These calculated values have been blurred a little, so none is exact

Ge on Si's site next to interstitial C in 4H-SiC (P63mc) was studied in approximate HSE06, where its (0/1-) level relative to the valence band maximum equals 2.11 eV.
Within approximate HSE06, a defect pair of zirconium incorporated on the hafnium sublattice and strontium incorporated on the hafnium sublattice in monoclinic HfO<sub>2</sub> is found to have a (0/1-) level relative to the valence band maximum of -0.06 eV.
A defect pair of zirconium incorporated on the aluminum sublattice and carbon incorporated on the oxygen sublattice in sapphire (Al<sub>2</sub>O<sub>3</sub>) was studied in approximate HSE06, where its association energy for C<sub>O</sub><sup>2-</sup> + Zr<sub>Al</sub><sup>1+</sup> → (C<sub>O</sub>-Zr<sub>Al</sub>)<sup>1-</sup> (> 0 is attractive) equals 2.25 eV.
Within approximate r²SCAN, aluminum-vacancy-assisted migration of aluminum-site zirconium in AlN (q=-2) is found to have an energy barrier for three-dimensional migration of 3.33 eV.
N on O's site next to N on O's site in alpha-quartz SiO2 (P3221) was studied in approximate HSE06 (remark: the host may rearrange around N_O–N_O(0); N_O–N_O(0) may not be converged), where its association energy for E<sub>F</sub> at midgap (> 0 is attractive) equals 0.86 eV.
Within approximate HSE06, a defect pair of hydrogen at an interstitial site and titanium incorporated on the gallium sublattice in β-Ga<sub>2</sub>O<sub>3</sub> (C2/m) (remark: at or just beyond a band edge in HSE06) is found to have a (1+/1-) level relative to the valence band maximum of 4.49 eV.
Within approximate HSE06, a defect pair of antisite zinc on the gallium sublattice and nitrogen incorporated on the oxygen sublattice in InGaZnO<sub>4</sub> (P2/m) (ordered mixed crystal) is found to have a (1-/2-) level relative to the valence band maximum of 2.49 eV.
Within approximate HSE06, a defect pair of phosphorus incorporated on the nitrogen sublattice and cadmium incorporated on the gallium sublattice in GaN (remark: Cd_Ga–P_N(+5) can rearrange into a lower defect; Cd_Ga–P_N(+5) may not be converged; Cd_Ga–P_N can rearrange into a lower defect) is found to have an association energy for E<sub>F</sub> at the VBM (> 0 is attractive) of 3.1 eV.
Within approximate HSE06, a defect pair of hydrogen at an interstitial site and hydrogen at an interstitial site in fluorite CaF<sub>2</sub> is found to have an association energy for neutral pair from neutral constituents (> 0 is attractive) of 4.24 eV.
F on O's site next to a vacancy of Ge in rutile GeO2 (P42/mnm) was studied in approximate HSE06 (remark: the host may rearrange around F_O–v_Ge(0); F_O–v_Ge can rearrange into a lower defect), where its (0/2-) level relative to the valence band maximum equals 1.66 eV.
Within approximate HSE06, a defect pair of nitrogen incorporated on the oxygen sublattice and lanthanum incorporated on the zirconium sublattice in zircon-type ZrSiO<sub>4</sub> is found to have a (1-/2-) level relative to the valence band maximum of 2.58 eV.
A defect pair of tungsten incorporated on the hafnium sublattice and lanthanum incorporated on the zirconium sublattice in ordered Hf<sub>0.5</sub>Zr<sub>0.5</sub>O<sub>2</sub> (Pc) (ordered mixed crystal) was studied in approximate HSE06, where its association energy for La<sub>Zr</sub><sup>0</sup> + W<sub>Hf</sub><sup>2+</sup> → (La<sub>Zr</sub>-W<sub>Hf</sub>)<sup>2+</sup> (> 0 is attractive) equals 0.33 eV.
Antimony diffusing interstitially in MgO (q=-1) was studied in approximate r²SCAN, where its energy barrier for three-dimensional migration equals 0.41 eV.
Within approximate HSE06, a defect pair of silicon incorporated on the yttrium sublattice and fluorine incorporated on the oxygen sublattice in cubic Y<sub>2</sub>O<sub>3</sub> is found to have an association energy for neutral pair from neutral constituents (> 0 is attractive) of 2.04 eV.
Within approximate HSE06, a defect pair of magnesium incorporated on the indium sublattice and carbon incorporated on the phosphorus sublattice in InP is found to have an association energy for neutral pair from neutral constituents (> 0 is attractive) of -0.3 eV.
Within approximate HSE06, C on Ge's site next to Sn on Ge's site in diamond-cubic Ge (Fd-3m) is found to have an association energy for C<sub>Ge</sub><sup>0</sup> + Sn<sub>Ge</sub><sup>0</sup> → (C<sub>Ge</sub>-Sn<sub>Ge</sub>)<sup>0</sup> (> 0 is attractive) of 0.16 eV.